# ML estimates for possibly hypothetical materials

Calculations on KBa2YCl8 (P2/m) with ML-r²SCAN+rVV10 yield an electron effective mass of 4.2 electron masses.